Calculated results with some random noise added

With approximate r2SCAN, we obtain for Sn_Si with a neighbouring V_Si carrying total charge +1 in SiC in F-43m (3C, unpaired electrons: 1) a hopping barrier for long-range diffusion (in all three dimensions) of 7.51 eV.
Calculations on the S_O-F_i complex in monoclinic HfO2 with approximate HSE06 (remark: S_O–F_i can rearrange into a lower defect; F_i can rearrange into a lower defect) yield a binding energy associated with S_O(+2) + F_i(-1) → S_O–F_i(+1) of 1.86 eV.
Calculations on a C atom occupying an O site paired with Y in place of one Zr atom in HfZrO4 in Pc (an ordered alloy) with approximate HSE06 yield a binding energy (attraction positive) for C_O(-2) + Y_Zr(-1) → C_O–Y_Zr(-3) of -1.34 eV.
With approximate HSE06, we obtain for the F_O-La_Al pair in alpha-Al2O3 a transition level above valence band (+2/+1) of -0.14 eV.
With approximate r2SCAN, we obtain for W on Ag moving with a neighbouring V_Ag in Ag in Fm-3m (fcc) (remark: The lowest form has the vacancy as far from the guest as the definition allows, so they may repel, and be kept together only by the definition) a rate-limiting migration barrier (in all three dimensions) of 1.15 eV.
With approximate HSE06, we obtain for a vacancy on the La site in hexagonal La2O3 in P-3m1 (remark: the host may rearrange around v_La(-1)) a transition level above valence band (-1/-3) of 1.53 eV.
Calculations on Si on Sc's site next to a vacancy of Sc in bixbyite Sc2O3 with approximate HSE06 yield a binding energy for E_F pinned at the conduction band's bottom of 0.02 eV.
Calculations on a S atom occupying a C site beside S on the C site in cubic diamond (C) with approximate HSE06 (remark: S_C–S_C(+3) may not be converged) yield an energy of the +3/+2 transition above the valence band top of 0.2 eV.